1. InₓGa₁₋ₓSb (x = 0.125)–InₓGa₁₋ₓAs (x = 0.5) heterointerface, coherently strained to (001)-oriented In₀.₈₁₂₅Al₀.₁₈₇₅P: ML-HSE06 + spin-orbit coupling (remark: this method failed a lab check) valence band offset (first layer relative to the second layer) 0.97 eV
2. InₓAl₁₋ₓP (x = 0.9375)–In₀.₂₅Ga₀.₇₅As₀.₅P₀.₅ heterointerface, coherently strained to (001)-oriented GaAs: ML-HSE06 + spin-orbit coupling (remark: this method failed a lab check) valence band offset (first layer relative to the second layer) -0.15 eV
3. Si₁₋ₓGeₓ (x = 0.34375)–GaAs₁₋ₓPₓ (x = 0.375) heterointerface, coherently strained to (001)-oriented Si₀.₇₅Ge₀.₂₅: ML-HSE06 + spin-orbit coupling (remark: this method failed a lab check) valence band offset (first layer relative to the second layer) 0.05 eV
4. Al₀.₀₆₂₅Ga₀.₉₃₇₅As₀.₅P₀.₅–InₓAl₁₋ₓP (x = 0.625) heterointerface, coherently strained to (001)-oriented GaAs₀.₁₂₅P₀.₈₇₅: ML-HSE06 + spin-orbit coupling (remark: this method failed a lab check) valence band offset (first layer relative to the second layer) 0.28 eV
5. MgSe–In₀.₇₅Ga₀.₂₅As₀.₂₅P₀.₇₅ heterointerface, coherently strained to (110)-oriented GaSb: ML-HSE06 + spin-orbit coupling (remark: this method failed a lab check) valence band offset (first layer relative to the second layer) -1.59 eV
6. CdSe₁₋ₓTeₓ (x = 0.625)–Zn₀.₁₈₇₅Cd₀.₈₁₂₅Se₀.₂₅Te₀.₇₅ heterointerface, coherently strained to (001)-oriented CdS₀.₁₈₇₅Te₀.₈₁₂₅: ML-HSE06 + spin-orbit coupling (remark: this method failed a lab check) valence band offset (first layer relative to the second layer) -0.08 eV
7. In₀.₃₁₂₅Al₀.₆₈₇₅As₀.₂₅P₀.₇₅–GaAs heterointerface, coherently strained to (110)-oriented GaAs: ML-HSE06 + spin-orbit coupling (remark: this method failed a lab check) valence band offset (first layer relative to the second layer) -0.69 eV
8. In₀.₃₇₅Al₀.₆₂₅As₀.₅₆₂₅P₀.₄₃₇₅–In₀.₁₈₇₅Al₀.₆₂₅Ga₀.₁₈₇₅As₀.₄₃₇₅Sb₀.₅₆₂₅ heterointerface, coherently strained to (001)-oriented InP: ML-HSE06 + spin-orbit coupling (remark: this method failed a lab check) valence band offset (first layer relative to the second layer) -0.67 eV
9. InₓGa₁₋ₓAs (x = 0.125)–HgₓMg₁₋ₓS (x = 0.25) heterointerface, coherently strained to (001)-oriented GaAs: ML-HSE06 + spin-orbit coupling (remark: this method failed a lab check) valence band offset (first layer relative to the second layer) 1.80 eV
10. In₀.₅Al₀.₁₂₅Ga₀.₃₇₅As–In₀.₂₅Al₀.₆₈₇₅Ga₀.₀₆₂₅As heterointerface, coherently strained to (001)-oriented InP: ML-HSE06 + spin-orbit coupling (remark: this method failed a lab check) valence band offset (first layer relative to the second layer) 0.22 eV
11. ZnₓMg₁₋ₓS (x = 0.25)–ZnSe₁₋ₓTeₓ (x = 0.1875) heterointerface, coherently strained to (110)-oriented GaAs: ML-HSE06 + spin-orbit coupling (remark: this method failed a lab check) valence band offset (first layer relative to the second layer) -1.70 eV
12. Al₀.₉₃₇₅Ga₀.₀₆₂₅As₀.₃₇₅P₀.₆₂₅–InP heterointerface, coherently strained to (110)-oriented GaAs: ML-HSE06 + spin-orbit coupling (remark: this method failed a lab check) valence band offset (first layer relative to the second layer) -0.48 eV
13. In₀.₃₇₅Al₀.₁₈₇₅Ga₀.₄₃₇₅As–Ge heterointerface, coherently strained to (001)-oriented Si: ML-HSE06 + spin-orbit coupling (remark: this method failed a lab check) valence band offset (first layer relative to the second layer) -0.55 eV
14. In₀.₉₃₇₅Ga₀.₀₆₂₅P₀.₅Sb₀.₅–In₀.₅Ga₀.₅As₀.₅₆₂₅Sb₀.₄₃₇₅ heterointerface, coherently strained to (001)-oriented GaAs: ML-HSE06 + spin-orbit coupling (remark: this method failed a lab check) valence band offset (first layer relative to the second layer) -0.03 eV
15. InₓAl₁₋ₓP (x = 0.875)–In₀.₆₈₇₅Al₀.₂₅Ga₀.₀₆₂₅As₀.₉₃₇₅P₀.₀₆₂₅ heterointerface, coherently strained to (001)-oriented In₀.₇₅Al₀.₂₅As: ML-HSE06 + spin-orbit coupling (remark: this method failed a lab check) valence band offset (first layer relative to the second layer) -0.24 eV
16. Si₁₋ₓGeₓ (x = 0.6875)–Si₁₋ₓGeₓ (x = 0.78125) heterointerface, coherently strained to (110)-oriented Ge: ML-HSE06 + spin-orbit coupling (remark: this method failed a lab check) valence band offset (first layer relative to the second layer) -0.06 eV
17. In0.25Ga0.75Sb/In0.75Al0.25P on InP(001): ML-HSE06 + spin-orbit coupling (remark: this method failed a lab check) valence band offset (first layer relative to the second layer) 1.42 eV
18. GaAs–AlAs₁₋ₓSbₓ (x = 0.5) heterointerface, coherently strained to (001)-oriented GaAs: ML-HSE06 + spin-orbit coupling (remark: this method failed a lab check) valence band offset (first layer relative to the second layer) -0.22 eV
19. Hg0.6875Zn0.3125Se0.125Te0.875/Hg0.5Mg0.5S0.125Se0.125Te0.75 on AlSb(110): ML-HSE06 + spin-orbit coupling (remark: this method failed a lab check) valence band offset (first layer relative to the second layer) 0.48 eV
20. In₀.₅Al₀.₁₂₅Ga₀.₃₇₅P–In₀.₄₃₇₅Al₀.₅Ga₀.₀₆₂₅As heterointerface, coherently strained to (001)-oriented GaP₀.₆₂₅Sb₀.₃₇₅: ML-HSE06 + spin-orbit coupling (remark: this method failed a lab check) valence band offset (first layer relative to the second layer) -0.38 eV
21. Sn–Si₁₋ₓGeₓ (x = 0.875) heterointerface, coherently strained to (110)-oriented Ge: ML-HSE06 + spin-orbit coupling (remark: this method failed a lab check) valence band offset (first layer relative to the second layer) 0.32 eV
22. AlAs₁₋ₓPₓ (x = 0.8125)–In₀.₅Ga₀.₅As₀.₁₈₇₅P₀.₈₁₂₅ heterointerface, coherently strained to (110)-oriented AlP: ML-HSE06 + spin-orbit coupling (remark: this method failed a lab check) valence band offset (first layer relative to the second layer) -0.84 eV
23. GaAs0.5625P0.4375/InP on AlAs(001): ML-HSE06 + spin-orbit coupling (remark: this method failed a lab check) valence band offset (first layer relative to the second layer) 0.19 eV
24. Ge–AlAs₁₋ₓPₓ (x = 0.4375) heterointerface, coherently strained to (001)-oriented Si: ML-HSE06 + spin-orbit coupling (remark: this method failed a lab check) valence band offset (first layer relative to the second layer) 1.48 eV